Source of all values: a machine-learned model estimating the named method's output, not calculations or measurements. Some random noise has been added.

Applied to Re-ended rhenium diboride-type rhenium diboride (0001) covered first with 8.0 atoms/nm² of S and then with platinum(001) (remark: not checked against measurements), ML-DFT-r2SCAN gives the relaxed separation work as about 1.0 J m⁻².
The ML-DFT-HSE06 prediction for the interstitial trapping energy (energy before capture minus energy after, neutral charge states throughout) of Si-I containing one O atom in an interstitial position attached to a vacancy whose nearest neighbours include one B is 2.56 eV.
The ML-DFT-r2SCAN value of the dopant segregation energy for the S_Ge substitutional defect at the buried interface of iridium (fcc)-covered germanium(100) (remark: an idealized interface) is -2.6 eV.
Estimated binding energy of the complex (positive if bound) for neutral pair from neutral constituents for the Pt–Nb complex (Pt_Ge–Nb_Ge) in zinc-blende Si0.5Ge0.5 (F-43m, no. 216, modeled as an ordered alloy) (ML-DFT-HSE06): 1.5 eV.
The interface segregation energy (lowest-energy interface site minus semiconductor bulk site) obtained with ML-DFT-r2SCAN for an extra Pd atom between lattice sites located at the SiGe(100)/amorphous strontium oxide boundary (remark: an idealized interface; a learned potential made the glass) is -0.6 eV.
